Calculated results with some random noise added

formula; case; theory; ε(0/-2) − E_V [eV]
m-HfO2; Mg at a Hf site beside a C_O substitution; approximate HSE06; 3.78